Machine-learning estimates for known or invented materials

ML-r2SCAN+U gives TlAuF6 (R-3) (at 300 K) a κL (isotopically pure) of 2.06 W/m-K.
ML-r2SCAN+D4 gives SnIr2Ti2S (I-42d) (temperature: 300) an isotope-pure κph at room temperature, averaged over directions (BTE, r2SCAN) of 11.7 W/m-K.
ML-r2SCAN predicts that Ho6Al4Si5S5O20 (P1) (at 300 K) has a κL (isotopically pure) of 2.45 W/m-K.
ML-r2SCAN+U gives Ni6CoAlCa6O18 (P3) (at 300 K) a κL (isotopically pure) of 2.55 W/m-K.
ML-r2SCAN predicts that ordered Hg0.5Zn0.5As2 (C2) (temperature: 300) has an isotope-pure κph at room temperature, averaged over directions (BTE, r2SCAN) of 1.64 W/m-K.
ML-r2SCAN+rVV10 predicts that SnMg3Th6Cs5As13 (Cm) has an isotope-pure κph at room temperature, averaged over directions (BTE, r2SCAN) of 1.58 W/m-K.
ML-r2SCAN+U predicts that Bi2FeBa2O6 (C2/m) (at 300 K) has a κL (isotopically pure) of 1.59 W/m-K.
ML-r2SCAN predicts that Be3CO (R-3) has an isotope-pure κph at room temperature, averaged over directions (BTE, r2SCAN) of 38 W/m-K.
ML-r2SCAN gives TiHgBi2O6 (R3) an isotope-pure κph at room temperature, averaged over directions (BTE, r2SCAN) of 1.55 W/m-K.
ML-r2SCAN predicts that Cd4Mg4SrBaO10 (C2/m) has an isotope-pure κph at room temperature, averaged over directions (BTE, r2SCAN) of 3.01 W/m-K.
ML-r2SCAN gives AlNaSb2S6 (Fdd2) (at 300 K) a κL (isotopically pure) of 0.85 W/m-K.
ML-r2SCAN+rVV10 gives Al2Sr5Sb6 (Pbam) (temperature: 300) an isotope-pure κph at room temperature, averaged over directions (BTE, r2SCAN) of 2.02 W/m-K.